Machine-learning estimates, not calculations

[ML-predicted r2SCAN+rVV10] TaP (101) with a Mo (111) overlayer: work of separation W_sep = 3.87 J m-2
[ML-predicted r2SCAN+rVV10] SrMoO4 (101) with an AuSn (10-10) overlayer (remark: this method failed a lab check: work of separation): work of separation W_sep = 0.48 J m-2
[ML-predicted r2SCAN+rVV10] W(110) on B-ended VB2(0001) (aluminium diboride structure) (remark: this method has passed no lab check, and failed one on pairs that react): work of separation W_sep = 5.56 J m-2
[ML-predicted r2SCAN+rVV10] Cmcm YBO3(100) on Pm-3m Na3OCl(110): work of separation W_sep = 1.79 J m-2
[ML-predicted r2SCAN+rVV10] BaAg2 (112) with a Ta3B2 (110) overlayer: work of separation W_sep = 2.27 J m-2
[ML-predicted r2SCAN+rVV10] Cu2CdSiS4 (010) with a LaNbO4 (110) overlayer: work of separation W_sep = 0.61 J m-2
[ML-predicted r2SCAN+rVV10] Sr (001)/Mo2N (001) (anti-anatase structure) stack (remark: this method has passed no lab check, and failed one on pairs that react): work of separation W_sep = 1.62 J m-2
[ML-predicted r2SCAN+rVV10] MgO2H2 (0001) with a Pt3Si (11-1) overlayer (remark: this method failed a lab check: work of separation): work of separation W_sep = 0.49 J m-2
[ML-predicted r2SCAN+rVV10] MnTiO3 (01-12) with a Pt3Si (10-1) overlayer (remark: this method failed a lab check: work of separation): work of separation W_sep = 1.54 J m-2
[ML-predicted r2SCAN+rVV10] Pm-3m VRh3(110) on Fm-3m Pt(110): work of separation W_sep = 6.06 J m-2
[ML-predicted r2SCAN+rVV10] Fd-3m LaRu2(110) on Amm2 La4O4Se3(110) (remark: this method failed a lab check: work of separation): work of separation W_sep = 2.39 J m-2
[ML-predicted r2SCAN+rVV10] NiSb (10-10) with a Cd (10-10) overlayer: work of separation W_sep = 1.35 J m-2
[ML-predicted r2SCAN+rVV10] Tb2O2Te (101) with an YbPd (110) overlayer (remark: this method failed a lab check: work of separation): work of separation W_sep = 1.35 J m-2
[ML-predicted r2SCAN+rVV10] TaS3 (10-2) with a Ni (110) overlayer: work of separation W_sep = 2.19 J m-2
[ML-predicted r2SCAN+rVV10] GeSb2Te4 (0001) with a BaCu2Se2 (101) overlayer: work of separation W_sep = 0.39 J m-2
[ML-predicted r2SCAN+rVV10] Ti3SiC2 (0001) with a Ru (0001) overlayer: work of separation W_sep = 5.53 J m-2